Surrogate-model predictions

When P2_1/c Pt5Se4(001) deposited on I-42d CdSnP2(110) is calculated with ML-r2SCAN+rVV10 (remark: this method failed a lab check: work of separation), the work of separation W_sep is 0.92 J m-2.
When I4_1/amd NbBO4(100) deposited on I-42d ZnCN2(110) is calculated with ML-r2SCAN+rVV10, the work of separation W_sep is 0.69 J m-2.
We ran ML-r2SCAN+rVV10 on Pnma Ni2Si(100) deposited on P4_2/nmc HfO2(001) (remark: this method failed a lab check: work of separation) and found that its work of separation W_sep is 1.62 J m-2.
When P6_3/mmc Zr3Al3C5(0001) deposited on Fm-3m PbSe(100) is calculated with ML-r2SCAN+rVV10 (remark: this method failed a lab check: work of separation), the work of separation W_sep is 1.49 J m-2.
When Pm-3m SrHg(111) on Fm-3m LaSb(100) is calculated with ML-r2SCAN+rVV10, the work of separation W_sep is 1.09 J m-2.
When Pnma NiGe(101) deposited on P6_3/mmc NiAs(10-10) is calculated with ML-r2SCAN+rVV10, the work of separation W_sep is 2.22 J m-2.
When P6/mmm LaGa2(10-12) deposited on Fm-3m Ir(100) is calculated with ML-r2SCAN+rVV10, the work of separation W_sep is 4.04 J m-2.
We ran ML-r2SCAN+rVV10 on C2/m CuAl(001) deposited on P-6m2 NbN(10-10) and found that its work of separation W_sep is 2.88 J m-2.
When Fd-3m HfMo2(100) on I41/amd YSi2(001) is calculated with ML-r2SCAN+rVV10, the work of separation W_sep is 4.27 J m-2.
We ran ML-r2SCAN+rVV10 on Pnma HfSi(110) deposited on P6_3/mmc Re(10-11) and found that its work of separation W_sep is 4.46 J m-2.
We ran ML-r2SCAN+rVV10 on Pm-3m CuAu3(100) deposited on P4/nmm ZrS(001) and found that its work of separation W_sep is 1.22 J m-2.
When the Ga(010)–IrO2(100) (rutile structure) interface is calculated with ML-r2SCAN+rVV10 (remark: this method has passed no lab check, and failed one on pairs that react), the work of separation W_sep is 3.31 J m-2.
When Cmcm SrSn(001) deposited on Pna2_1 ZnSiN2(100) is calculated with ML-r2SCAN+rVV10 (remark: this method failed a lab check: work of separation), the work of separation W_sep is 1.5 J m-2.
When R-3c Al2O3(0001) deposited on Pnma BaBr2(001) is calculated with ML-r2SCAN+rVV10, the work of separation W_sep is 1.02 J m-2.
We ran ML-r2SCAN+rVV10 on I4_1/amd Sn(110) deposited on Cmc2_1 MoP2(021) and found that its work of separation W_sep is 1.72 J m-2.
We ran ML-r2SCAN+rVV10 on Fd-3m YNi2(100) deposited on P6_3/mmc Zr(10-10) and found that its work of separation W_sep is 3.51 J m-2.
We ran ML-r2SCAN+rVV10 on Fm-3m PrH2(111) deposited on R-3m Sb(0001) and found that its work of separation W_sep is 0.71 J m-2.
We ran ML-r2SCAN+rVV10 on the Pb(001)–MoSi2(001) (molybdenum disilicide structure) interface (remark: this method has passed no lab check, and failed one on pairs that react) and found that its work of separation W_sep is 1.42 J m-2.
When P63/mmc Pm(0001) on Fm-3m DyH2(111) is calculated with ML-r2SCAN+rVV10, the work of separation W_sep is 1.95 J m-2.
When P6_3/mmc Ti(0001) deposited on Pm-3m YbHg(110) is calculated with ML-r2SCAN+rVV10, the work of separation W_sep is 2.77 J m-2.
We ran ML-r2SCAN+rVV10 on P6_3/mmc Ru(10-10) deposited on I-42d CuGaSe2(101) (remark: this method failed a lab check: work of separation) and found that its work of separation W_sep is 2.52 J m-2.
When Cmcm TaB(001) deposited on F-43m BP(111)B is calculated with ML-r2SCAN+rVV10 (remark: this method failed a lab check: work of separation), the work of separation W_sep is 3.18 J m-2.
When Pm-3m TbZn(111) deposited on Fm-3m Th(100) is calculated with ML-r2SCAN+rVV10, the work of separation W_sep is 2.27 J m-2.
When Fm-3m Ir(110) on P63/mcm Sc5Si3(10-10) is calculated with ML-r2SCAN+rVV10, the work of separation W_sep is 5.33 J m-2.
When Pbcn MgNb2O6(100) deposited on Fd-3m MgAl2O4(111) is calculated with ML-r2SCAN+rVV10, the work of separation W_sep is 3.44 J m-2.
When Pm-3m ScAl3(110) deposited on P2_1/m MoTe2(001) is calculated with ML-r2SCAN+rVV10, the work of separation W_sep is 1.02 J m-2.
We ran ML-r2SCAN+rVV10 on Pm-3m SmRh(100) deposited on P6_3/mmc Tc(10-11) and found that its work of separation W_sep is 4.49 J m-2.
When Fm-3m Ca(111) deposited on R-3m RbNdSe2(0001) is calculated with ML-r2SCAN+rVV10 (remark: this method failed a lab check: work of separation), the work of separation W_sep is 0.22 J m-2.
When Fm-3m Li2Se(111) deposited on F-43m CdS(111)A is calculated with ML-r2SCAN+rVV10, the work of separation W_sep is 0.8 J m-2.
We ran ML-r2SCAN+rVV10 on the La(111)–HfO2(001) (baddeleyite structure) interface (remark: this method failed a lab check: a work of adhesion's change between two substrates) and found that its work of separation W_sep is 1.99 J m-2.
When Fm-3m Co2FeAl(100) deposited on Fm-3m Ca(111) is calculated with ML-r2SCAN+rVV10, the work of separation W_sep is 2.6 J m-2.
We ran ML-r2SCAN+rVV10 on Pa-3 PdAs2(100) deposited on I4_1/amd TiO2(112) (remark: this method failed a lab check: work of separation) and found that its work of separation W_sep is 0.51 J m-2.